Rough figures, taken from calculations and perturbed at random

o-hafnium(IV) oxide in Pca21, orthorhombic, Si_Hf-Al_Hf associate / approximate HSE06 / complex binding energy for neutral pair from neutral constituents (isolated defects minus complex) 0.13 eV
sinoite (disilicon dinitride oxide), v_O-v_O associate / approximate HSE06 (remark: v_O–v_O(+4) may not be converged) / charge-state transition level (4+/2+) under the CBM 6.66 eV
cubic AlAs (aluminium arsenide) in F-43m, cubic, diffusion of interstitial Ru, zinc-blende, neutral, unpaired electrons: 2 / approximate r2SCAN / 3D migration barrier 1.25 eV
4H-carborundum, C_i-P_C associate / approximate HSE06 / complex binding energy for (P_C–C_i)²⁺ from P_C⁺ + C_i⁺ (isolated defects minus complex) -0.29 eV